* interface of Ge0.03125Si0.96875 with Si, pseudomorphic on Si0.75Ge0.25(001): ML-HSE06+SOC (remark: this method failed a lab check) conduction band offset (second layer relative to the first layer) -0.02 eV
* Ge2SiS6 (space group C2/c): ML-r2SCAN+rVV10 isotope-pure κph at room temperature, averaged over directions (BTE, r2SCAN) 1.72 W/(m K)
* monolayer WSi2N4 on Ag(100): ML-r2SCAN+rVV10 with HSE06 band edges (remark: this method failed a lab check) Schottky barrier Φn 0.61 eV
* Sc3Si5/Ge (110): ML-r2SCAN with HSE06 band edges (remark: this method failed a lab check) Schottky barrier Φn 0.44 eV
* HfSn12Ge3Pt2 (space group P1): ML-r2SCAN meta-GGA estimated band gap 0.00 eV
* melt-quenched amorphous Ge38As20Se42: ML-r2SCAN with HSE06's shift (remark: a learned potential made the glass; this method failed a lab check) estimated Tauc optical gap 0.94 eV
* Al16Ge8S7Te (space group I-4): ML-r2SCANh estimated band gap 1.89 eV
* interface of Cd0.4375Hg0.5625Te with Mg0.5Cd0.5Te, pseudomorphic on CdSe0.625Te0.375(001): ML-HSE06+SOC (remark: this method failed a lab check) conduction band offset (second layer relative to the first layer) 1.15 eV
* Co2Cu3Mn3S15V3 (space group Imma): ML-vdW-DF-cx ΔEf -0.68 eV/atom
* CsN2P (space group C2/c): ML-r2SCAN meta-GGA ΔEf -0.69 eV/atom
* F11Ni6O (space group Amm2): ML-r2SCAN+U estimated band gap 1.03 eV
* AsAu2BaIn2 (space group P-3m1): ML-r2SCAN meta-GGA estimated band gap 0.00 eV
* Au2HfPt5 (space group C2/m): ML-PBEsol+SOC ρ(300 K) 26.0 μΩ cm
* Ba3F2In2O5 (space group I4/mmm): ML-r2SCAN meta-GGA effective mass of electrons 0.37 m0
* interface of Ge0.9375Si0.0625 with Si0.71875Ge0.15625Sn0.125, pseudomorphic on Si0.75Ge0.25(001): ML-HSE06+SOC (remark: this method failed a lab check) conduction band offset (second layer relative to the first layer) -0.33 eV
* amorphous Ge14As15Te71: an ML model of a learned potential ρ_mass 5.36 g/cm^3
* AtBaO6Ti (space group P312): ML-r2SCAN meta-GGA hole effective mass 6.4 m0
* Al5O12Y3 (space group F222), neutral oxygen vacancy (VO), oxygen chemical potential at its upper limit: ML-HSE06 hybrid DFT E_f 6.63 eV
* InN4Zr6 (space group Cmcm): ML-GGA-PBEsol ρ(300 K) 61 μΩ cm
* melt-quenched amorphous (TeO2)0.857(Ga2O3)0.08(Al2O3)0.063: ML-r2SCAN+rVV10 (remark: a learned potential made the glass) mass density ρm 5.25 g/cm^3
* Fm-3m PbSe(100) on R-3c Al2O3(01-12): ML-r2SCAN+rVV10 with HSE06 band edges valence band offset (film relative to the substrate) 3.44 eV
* BaO16V12 (space group Cm): ML-r2SCAN meta-GGA bare plasma frequency ωpl 0.59 eV
* P-3m1 MgCl2(0001) on Pm-3m SrZrO3(110): ML-r2SCAN+rVV10 with HSE06 band edges valence band offset (film relative to the substrate) -2.21 eV
* Se5Te (space group C2), chlorine substituting for selenium (ClSe): ML-r2SCAN+rVV10 with HSE06 band edges (remark: further charges may be stable) (+1/0) donor level above the valence band 0.63 eV
* ScB2/GaAs (110): ML-r2SCAN with HSE06 band edges (remark: this method failed a lab check) Schottky barrier Φn 0.52 eV
* K6U5V2O23 (space group P21/c): ML-r2SCAN meta-GGA hole effective mass 6.8 m0
* AlRe3O12 (space group R3m), at 300 K: ML-r2SCAN meta-GGA lattice thermal conductivity without isotope scattering 1.07 W/(m K)
* melt-quenched amorphous (TiO2)0.652(PbO)0.278(Bi2O3)0.07: ML-r2SCAN+rVV10 (remark: a learned potential made the glass) elastic modulus 70 GPa
* P63/mmc BN (0001)/Fd-3m MgSc2S4 (100): ML-r2SCAN+rVV10 (remark: this method failed a lab check) work of separation per unit area 0.23 J/m²
* PbGdFeTiO6 (space group P21): ML-r2SCAN meta-GGA ΔEf -2.63 eV/atom
* monolayer antimonene on Mo(110): ML-r2SCAN+rVV10 Wad (unrelaxed) 1.81 J/m²
* Hg4In5Se (space group R-3m), (10-14) surface: ML-r2SCAN meta-GGA r2SCAN Ead(NH2) 0.22 eV